Output of a DFT surrogate for real and hypothetical materials (not first-principles results).

Compound & Functional & Remark & Young's modulus [GPa] \\
\hline
amorphous Al78H22 (2.341 g/cm3) & ML-r2SCAN+rVV10 & a learned potential made the glass & 105 \\
amorphous Sb68Te32 & ML-r2SCAN+rVV10 & a learned potential made the glass & 26 \\
amorphous Al0.67Si0.25B0.08O1.222N0.268 & ML-r2SCAN+rVV10 & a learned potential made the glass & 144 \\
amorphous (La2O3)0.681(ZrO2)0.319 & ML-r2SCAN+rVV10 & a learned potential made the glass & 86 \\
amorphous (MgO)0.567(TiO2)0.322(Ta2O5)0.111 & ML-r2SCAN+rVV10 & a learned potential made the glass & 120 \\
amorphous Ga62Co8Si25Zr5 & ML-DFT-r2SCAN & a learned potential made the glass; the modulus is about 15% above a fully relaxed glass's & 95 \\
amorphous Mg66Nb18Ge16 oxide & ML-r2SCAN+rVV10 & a learned potential made the glass & 111 \\
amorphous Si0.42B0.37Al0.21O1.022N0.459 & ML-r2SCAN+rVV10 & a learned potential made the glass & 100 \\
amorphous La26Sb54Se20 & ML-r2SCAN+rVV10 & a learned potential made the glass & 40 \\
amorphous Ge12Te43Se45 & ML-r2SCAN+rVV10 & a learned potential made the glass & 16 \\
amorphous (SnO2)0.77(ZnO)0.19(HfO2)0.04 & ML-r2SCAN+rVV10 & a learned potential made the glass & 125 \\
amorphous Al36Zr25Pd25Ti14 & ML-DFT-r2SCAN & a learned potential made the glass; the modulus is about 15% above a fully relaxed glass's & 110 \\